Worth remembering: Cu2GeS1.97Se1.03 has an ML-estimated band gap of 1.52 electron-volts.
Worth remembering: SrGd₂Er₂CdO₈ has an ML-estimated band gap of 5.35 electron-volts.